Estimates for ideal, clean interfaces

| Formula | Theory | Remark | Work of separation W_sep [J m-2] |
|---|---|---|---|
| CsCl-type NdCd (111) on monoclinic ZrSe3 (001) | ML-estimated r2SCAN+rVV10 | this method failed a lab check: work of separation | 1.85 |
| tetragonal HfSiS (001) on hexagonal BaAgSb (10-10) | ML-estimated r2SCAN+rVV10 | this method failed a lab check: work of separation | 0.53 |
| C40 NbGe2 (10-11) on hexagonal GaN (10-10) | ML-estimated r2SCAN+rVV10 | this method failed a lab check: work of separation | 1.8 |
| rock-salt InTe (110) on rhombohedral NaScO2 (10-14) | ML-estimated r2SCAN+rVV10 | this method failed a lab check: work of separation | 0.4 |
| orthorhombic Ca2SnO4 (010) on tetragonal AuI (001) | ML-estimated r2SCAN+rVV10 | - | 0.38 |
| Ce (111) on a SrMoO4 (001) (scheelite type) substrate | ML-estimated r2SCAN+rVV10 | this method failed a lab check: a work of adhesion's change between two substrates | 1.53 |
| P6/mmm ScB2(11-20) on Fd-3m LuRh2(110) | ML-estimated r2SCAN+rVV10 | - | 4.46 |
| hexagonal Ti (0001) on rhombohedral RbDyO2 (0001) | ML-estimated r2SCAN+rVV10 | this method failed a lab check: work of separation | 0.43 |
| hexagonal TaB2 (10-11) on tetragonal Ba2CaWO6 (112) | ML-estimated r2SCAN+rVV10 | this method failed a lab check: work of separation | 1.66 |
| P-6m2 MoC(10-10) on P21/c Ca3WO6(001) | ML-estimated r2SCAN+rVV10 | this method failed a lab check: work of separation | 1.73 |
| P4/mmm PdHg(101) on P63/mmc Er(0001) | ML-estimated r2SCAN+rVV10 | - | 3.04 |
| tetragonal FePd (101) on cubic CdTe (111)B | ML-estimated r2SCAN+rVV10 | this method failed a lab check: work of separation | 1.51 |
| tetragonal Nb5Si3 (101) on tetragonal CuAl2 (211) | ML-estimated r2SCAN+rVV10 | - | 3.34 |
| cubic CoSi2 (110) on hexagonal Ti2AlC (0001) | ML-estimated r2SCAN+rVV10 | - | 4.84 |
| Fm-3m Rb2Te(110) on I-42d CdSnP2(110) | ML-estimated r2SCAN+rVV10 | - | 0.56 |
| α-Th (100) on hexagonal WN (0001) | ML-estimated r2SCAN+rVV10 | - | 5.22 |